These calculated values have been blurred a little, so none is exact

approximate HSE06 gives substitutional Zn on the Al site and the N vacancy side by side in wurtzite AlN a transition level for -1/-2 relative to the VBM of 5.06 eV.
approximate HSE06 predicts that a complex of substitutional Au on the Si sublattice and substitutional P on the Si sublattice in diamond cubic Si (space group Fd-3m) (remark: at or just beyond a band edge in HSE06) has an energy of the -1/-2 transition above the valence band top of 1.28 eV.
approximate HSE06 gives a F_C substitution paired with a vacant Si site in 4H-SiC (space group P63mc) a E(+2/+1) − E_VBM of 1.21 eV.
approximate HSE06 gives the Al_Zn-H_i complex in wurtzite ZnO (remark: at or just beyond a band edge in HSE06) an energy of the +2/0 transition above the valence band top of 2.54 eV.
approximate HSE06 predicts that the nearest-neighbour pair of one Sn atom in place of a host Ga atom and a single Zn vacancy in InGaZnO4 (space group P2/m) (an ordered alloy) (remark: the host may rearrange around Sn_Ga–v_Zn(+2); a lower state of Sn_Ga–v_Zn(+2) may be missing) has a +2/-1 charge-state transition energy above the VBM of 0.85 eV.
approximate HSE06 gives N at an O site paired with a missing O atom in rhombohedral LaAlO3 (space group R-3c) a (+1/0) level measured from the valence band maximum of 3.29 eV.
approximate HSE06 gives a complex of Ti on the Hf site and Y replacing a Hf atom in HfO2 (space group Pca21) an energy of the 0/-1 transition above the valence band top of 0.44 eV.
approximate HSE06 predicts that a nearest-neighbor pair of N replacing an O atom and a Mo_In substitution in bixbyite In2O3 (space group Ia-3) (remark: the host may rearrange around Mo_In–N_O(+7); Mo_In–N_O(+7) may not be converged; the host may rearrange around Mo_In–N_O(+4)) has a +7/+4 charge-state transition energy above the VBM of -0.24 eV.
approximate HSE06 gives Sb vacancy in zinc-blende GaSb (space group F-43m) (remark: v_Sb can rearrange into a lower defect; at or just beyond a band edge in HSE06) a transition level above valence band (+3/+1) of 0.04 eV.
approximate HSE06 predicts that the Zn_Al-V_Al pair in α-Al2O3 (space group R-3c) (remark: Zn_Al–v_Al(+2) can rearrange into a lower defect; Zn_Al–v_Al(+1) can rearrange into a lower defect; Zn_Al–v_Al can rearrange into a lower defect) has a transition level above valence band (+2/+1) of -0.26 eV.
approximate HSE06 predicts that Cd replacing a Ga atom beside C replacing a N atom in wurtzite GaN (space group P63mc) (remark: C_N–Cd_Ga(+4) may not be converged) has a +4/+2 level, VBM-referenced of 0.55 eV.
approximate HSE06 predicts that the V_F-V_F pair in fluorite CaF2 has a 0/-1 thermodynamic level (from VBM) of 8.34 eV.
approximate HSE06 gives a vacancy on the Sc site beside Zr at a Sc site in bixbyite Sc2O3 (remark: at or just beyond a band edge in HSE06) a -2/-4 thermodynamic level (from VBM) of 6.22 eV.